# Approximate values from a learned model

Task: estimate the ML-r2SCAN+U result for Cr16Cd6Fe11O46 in C2/m.
Answer: hole mass 13.3 m_e

Task: estimate the ML-r2SCAN+rVV10 result for RbTlPdBr2Cl2 in Pmm2.
Answer: hole mass 1.56 m_e

Q: What does ML-r²SCAN give for bismuth sulfate (Bi2(SO4)3) in P21/c?
A: The hole mass is 5.7 m_e.

Q: What does ML-r2SCAN+rVV10 give for CsCaScBr6 in P312?
A: The hole mass is 6.2 m_e.